Estimates for ideal, clean interfaces

{"formula": "MgCN2(01-12)/RbSmO2(10-14) interface", "xc": "surrogate r2SCAN+rVV10", "W_sep [J/m²]": 0.59}
{"formula": "TmAu(110)/Os(10-11) interface", "xc": "surrogate r2SCAN+rVV10", "W_sep [J/m²]": 4.03}
{"formula": "Al(001)/IrO2(110) (rutile type) stack", "xc": "surrogate r2SCAN+rVV10", "remark": "this method has passed no lab check, and failed one on pairs that react", "W_sep [J/m²]": 3.86}
{"formula": "I-4 Cu2ZnSnSe4(100) on Pm-3m SrTiO3(100)", "xc": "surrogate r2SCAN+rVV10", "W_sep [J/m²]": 0.38}
{"formula": "SrMg(100)/β-Co(111) interface", "xc": "surrogate r2SCAN+rVV10", "W_sep [J/m²]": 2.46}
{"formula": "TiSb2(112)/Al(111) interface", "xc": "surrogate r2SCAN+rVV10", "W_sep [J/m²]": 1.62}
{"formula": "Ti2O3(0001)/GeSe(100) interface", "xc": "surrogate r2SCAN+rVV10", "remark": "this method failed a lab check: work of separation", "W_sep [J/m²]": 1.27}
{"formula": "K2Se(111)/Sr3Ti2O7(001) interface", "xc": "surrogate r2SCAN+rVV10", "W_sep [J/m²]": 0.36}
{"formula": "Sr3BiN(110)/rhombohedral Ga2O3(01-12) interface", "xc": "surrogate r2SCAN+rVV10", "W_sep [J/m²]": 1.74}
{"formula": "InP(111)B/La2O2S(0001) interface", "xc": "surrogate r2SCAN+rVV10", "W_sep [J/m²]": 0.74}
{"formula": "Ni2B(110)/Nb3Se4(10-10) interface", "xc": "surrogate r2SCAN+rVV10", "W_sep [J/m²]": 2.07}
{"formula": "rhombohedral Al2O3(0001)/AlPO4(0001) interface", "xc": "surrogate r2SCAN+rVV10", "W_sep [J/m²]": 2.92}